Estimates from a network trained on simulations for possibly hypothetical materials (not first-principles results)

Compound, Symmetry, System, Theory, Remark, Result
Ba₃₀Pd₃O₁₀, C2/m, -, ML-DFT (r2SCAN), -, ρ(300 K) 97 uOhm cm
Nd2RaO4, Pna21, temperature: 300, ML-DFT (r2SCAN), -, "isotope-pure κph at T = 300 K, averaged over directions (BTE, r2SCAN) 1.68 W m-1 K-1"
La₁₄MgCu, P4/mmm, -, ML-DFT (r2SCAN), -, estimated VBM–CBM gap 0.00 eV
MgAg/β-Ga₂O₃(2̄01) interface, -, -, ML-r2SCAN with HSE06 band edges, this method failed a lab check, Ec − EF at the interface -0.20 eV
Bi₂Al₄Te₉, P3̄c1, "missing aluminum atom, at the chemical potential limit most favorable to the defect", ML-r2SCAN with HSE06 band edges, further charges may be stable, formation energy (EF = Eg/2) 0.48 eV
amorphous Sc0.7Zr0.3O1N0.43 on Si, -, -, ML-r2SCAN with hybrid band edges, a learned potential made the glass; this method failed a lab check, conduction band discontinuity ΔEc (positive if higher in Sc₀.₇Zr₀.₃O₁N₀.₄₃) 1.00 eV
1L-ZrSe₂ in contact with W(100), -, -, ML-r2SCAN+rVV10, -, unrelaxed work of separation W_sep 2.36 J m⁻²
tungsten sulfoselenide, P3̄m1, "phosphorus on the selenium site, at the chemical potential limit most favorable to the defect", ML-r2SCAN+rVV10 with HSE06 band edges, further charges may be stable, formation energy (EF = Eg/2) 0.40 eV
Pb₂MnP₂O₈(OH), P2₁/c, -, ML-hybrid DFT (HSE06), -, ion-clamped dielectric constant 3.62
(101̄1)-oriented calcium plumbate surface, P6̄2m, from the bulk band edges, ML-hybrid DFT (HSE06), -, VBM depth below vacuum 6.12 eV
Sr2AlFeRh, P6mm, (10-11) surface, ML-DFT (r2SCAN), -, ΔE_ads(CO) at the r²SCAN level -2.11 eV
(101̄4)-oriented Si₅As₆O₂₅ surface, R3, from the bulk band edges, ML-DFT (r2SCAN), -, VBM depth below vacuum 9.00 eV